# Estimates from a network trained on simulations for materials that may not exist (not simulated directly)

When the (010) surface of Rh3SiC in Cmcm is calculated with ML-r2SCAN meta-GGA, the half the trace of the surface stress tensor (tensile positive) is 1.88 N/m.
We ran ML-r2SCAN meta-GGA on a (130) slab of Mn5Pt3 in Cmmm and found that its half the trace of the surface stress tensor (tensile positive) is 1.45 N/m.
We ran ML-r2SCAN meta-GGA on a (021) slab of BaPd2Si9 in C2/c and found that its half the trace of the surface stress tensor (tensile positive) is 0.68 N/m.
When the (101) surface of Ga2GeTe in I-42d is calculated with ML-r2SCAN+rVV10, the half the trace of the surface stress tensor (tensile positive) is 1.24 N/m.
When a (10-12) slab of PdMnIn2 in P-3m1 is calculated with ML-r2SCAN meta-GGA, the half the trace of the surface stress tensor (tensile positive) is 0.85 N/m.
When the (0001) surface of Sc6SbO12 in R-3 is calculated with ML-r2SCAN meta-GGA, the half the trace of the surface stress tensor (tensile positive) is 2.63 N/m.
We ran ML-r2SCAN+rVV10 on a (201) slab of Sr4SeO3 in C2/m and found that its half the trace of the surface stress tensor (tensile positive) is 1.00 N/m.
When a (010) slab of Ba2ScInS5 in Cmc21 is calculated with ML-r2SCAN+rVV10, the half the trace of the surface stress tensor (tensile positive) is 0.28 N/m.
When a (010) slab of Pd5In3 in Pbam is calculated with ML-r2SCAN meta-GGA, the half the trace of the surface stress tensor (tensile positive) is 1.85 N/m.
When a (120) slab of BiPdTe in Pmn21 is calculated with ML-r2SCAN meta-GGA, the half the trace of the surface stress tensor (tensile positive) is 1.01 N/m.
We ran ML-r2SCAN meta-GGA on the (0001) surface of Zr15Nb3Ge5Au9 in P63/mcm and found that its half the trace of the surface stress tensor (tensile positive) is 1.65 N/m.
When the (10-10) surface of LaTaGe3 in P63/mmc is calculated with ML-r2SCAN meta-GGA, the half the trace of the surface stress tensor (tensile positive) is 1.91 N/m.
When a (10-11) slab of Y5Ag3 in P63/mcm is calculated with ML-r2SCAN meta-GGA, the half the trace of the surface stress tensor (tensile positive) is 0.60 N/m.
We ran ML-r2SCAN meta-GGA on the (110) surface of AlNi2Ga in Fm-3m and found that its half the trace of the surface stress tensor (tensile positive) is 3.65 N/m.
When a (10-10) slab of HfTiBi in P-6m2 is calculated with ML-r2SCAN meta-GGA, the half the trace of the surface stress tensor (tensile positive) is 2.02 N/m.
We ran ML-r2SCAN meta-GGA on a (011) slab of AuZn in Pnma and found that its half the trace of the surface stress tensor (tensile positive) is 1.30 N/m.